{"compound": "glassy Ca₄₃W₃₁Ni₁₇Hf₉", "method": "ML-r2SCAN meta-GGA", "remark": "a learned potential made the glass; the modulus is about 15% above a fully relaxed glass's", "elastic modulus [GPa]": 38.0}
{"compound": "Si₇₉N₁₁H₁₀ glass (at.%, 2.189 g/cm3)", "method": "ML-r²SCAN+rVV10", "remark": "a learned potential made the glass", "elastic modulus [GPa]": 103}
{"compound": "amorphous Ga49Zr33Ti18 oxide", "method": "ML-r²SCAN+rVV10", "remark": "a learned potential made the glass", "elastic modulus [GPa]": 121}
{"compound": "Si₀.₇₄Zr₀.₂Al₀.₀₆O₀.₈₀₇N₀.₇₇₅ glass", "method": "ML-r²SCAN+rVV10", "remark": "a learned potential made the glass", "elastic modulus [GPa]": 149}